Estimates for ideal, clean interfaces

MnIr(110) (P4/mmm) on Ti₅Si₃(10-10) (P6₃/mcm) was studied in ML-predicted r2SCAN+rVV10, where its interfacial work of separation equals 4.62 J/m2.
Within ML-predicted r2SCAN+rVV10, YPt₂(110) (Fd-3m) on HfSe₃(001) (P2₁/m) (remark: this method failed a lab check: work of separation) is found to have an interfacial work of separation of 1.74 J/m2.
Within ML-predicted r2SCAN+rVV10, a Nb(110) coating on corundum-structured In₂O₃(0001) (remark: this method failed a lab check: a work of adhesion's change between two substrates) is found to have an interfacial work of separation of 3.47 J/m2.
I4/m Ti5Te4(100) on Fm-3m GeTe(110) was studied in ML-predicted r2SCAN+rVV10 (remark: this method failed a lab check: work of separation), where its interfacial work of separation equals 0.29 J/m2.
Within ML-predicted r2SCAN+rVV10, P21/m ZrTe3(001) on Pnma TiB(101) is found to have an interfacial work of separation of 2.77 J/m2.
Within ML-predicted r2SCAN+rVV10, Cr₂AlC(0001) (P6₃/mmc) on Li(110) (Im-3m) is found to have an interfacial work of separation of 2.19 J/m2.
HfSiS(001) (P4/nmm) on ZrB₁₂(100) (Fm-3m) was studied in ML-predicted r2SCAN+rVV10, where its interfacial work of separation equals 0.77 J/m2.
ThTe(110) (Pm-3m) on CuScO₂(10-10) (P6₃/mmc) was studied in ML-predicted r2SCAN+rVV10 (remark: this method failed a lab check: work of separation), where its interfacial work of separation equals 1.39 J/m2.
Ni(111) (Fm-3m) on Ba₂BiSbO₆(11-20) (R-3) was studied in ML-predicted r2SCAN+rVV10 (remark: this method failed a lab check: work of separation), where its interfacial work of separation equals 1.7 J/m2.
Tl(10-10) (P6₃/mmc) on Cr₅B₃(001) (I4/mcm) was studied in ML-predicted r2SCAN+rVV10, where its interfacial work of separation equals 2.28 J/m2.
Within ML-predicted r2SCAN+rVV10, LaSe(100) (Fm-3m) on ZrGe₂(010) (Cmcm) is found to have an interfacial work of separation of 2.15 J/m2.
Within ML-predicted r2SCAN+rVV10, Ge(110) (Fd-3m) on SrAu₂O₄(110) (I4₁/a) is found to have an interfacial work of separation of 2.62 J/m2.
LaNi₂(111) (Fd-3m) on LaZn(110) (Pm-3m) was studied in ML-predicted r2SCAN+rVV10, where its interfacial work of separation equals 1.8 J/m2.
PdCoO₂(01-12) (R-3m) on AcH₂(110) (Fm-3m) was studied in ML-predicted r2SCAN+rVV10, where its interfacial work of separation equals 2.26 J/m2.
Ir₃Ge₇(100) (Im-3m) on GdSb(100) (Fm-3m) was studied in ML-predicted r2SCAN+rVV10, where its interfacial work of separation equals 1.73 J/m2.
LaZn₅(0001) (P6/mmm) on CaGa₄O₇(100) (C2/c) was studied in ML-predicted r2SCAN+rVV10 (remark: this method failed a lab check: work of separation), where its interfacial work of separation equals 2.26 J/m2.
Within ML-predicted r2SCAN+rVV10, C2/m Ni3Sn4(100) on I4/mmm TiGa3(001) is found to have an interfacial work of separation of 2.79 J/m2.
P63/mmc Ti(0001) on P-3m1 MgBr2(0001) was studied in ML-predicted r2SCAN+rVV10 (remark: this method failed a lab check: work of separation), where its interfacial work of separation equals 0.28 J/m2.
Within ML-predicted r2SCAN+rVV10, P63/mmc Li3As(10-10) on Fm-3m SrCl2(111) is found to have an interfacial work of separation of 0.32 J/m2.
Pm-3m YMg(110) on I-42d AgAlTe2(110) was studied in ML-predicted r2SCAN+rVV10 (remark: this method failed a lab check: work of separation), where its interfacial work of separation equals 1.51 J/m2.
HoTe(100) (Fm-3m) on Mo₂N(001) (I4₁/amd) was studied in ML-predicted r2SCAN+rVV10, where its interfacial work of separation equals 2.29 J/m2.
ScTe(10-10) (P6₃/mmc) on Fe₂B(101) (I4/mcm) was studied in ML-predicted r2SCAN+rVV10, where its interfacial work of separation equals 1.22 J/m2.
Within ML-predicted r2SCAN+rVV10, Ba₂Nb₅O₉(001) (P4/mmm) on SrNb₄O₆(001) (P4/mmm) is found to have an interfacial work of separation of 2.65 J/m2.
Bi₂Ir₂O₇(110) (Fd-3m) on YPt₃(110) (Pm-3m) was studied in ML-predicted r2SCAN+rVV10, where its interfacial work of separation equals 3.02 J/m2.
Within ML-predicted r2SCAN+rVV10, NbB₂(10-11) (P6/mmm) on FeRh(110) (Pm-3m) is found to have an interfacial work of separation of 4.09 J/m2.
Fm-3m CrN(100) on P42/ncm AuBr(001) was studied in ML-predicted r2SCAN+rVV10, where its interfacial work of separation equals 0.48 J/m2.
Within ML-predicted r2SCAN+rVV10, a Ca(001) coating on C49-structured TiSi₂(010) (remark: this method has passed no lab check, and failed one on pairs that react) is found to have an interfacial work of separation of 2.08 J/m2.
Within ML-predicted r2SCAN+rVV10, RbF(100) (Fm-3m) on RbLuSe₂(11-20) (R-3m) is found to have an interfacial work of separation of 0.47 J/m2.
Within ML-predicted r2SCAN+rVV10, MoGe₂(001) (Pnma) on Ir(110) (Fm-3m) is found to have an interfacial work of separation of 4.67 J/m2.
Within ML-predicted r2SCAN+rVV10, NbTe₂(20-1) (C2/m) on CoSi₂(111) (Fm-3m) is found to have an interfacial work of separation of 0.76 J/m2.
Cu₁₅Si₄(110) (I-43d) on InSb(110) (F-43m) was studied in ML-predicted r2SCAN+rVV10 (remark: this method failed a lab check: work of separation), where its interfacial work of separation equals 1.6 J/m2.
Within ML-predicted r2SCAN+rVV10, VN(100) (Fm-3m) on Ir₃Si₄(100) (Pnma) is found to have an interfacial work of separation of 1.83 J/m2.